Rough figures, taken from calculations and perturbed at random

monoclinic hafnia in #14, (La(Hf) + Si(Hf)) complex
functional: approximate HSE
binding energy for (La(Hf)–Si(Hf))[0] formed from La(Hf)[0] + Si(Hf)[0] (positive means attraction): 1.54 eV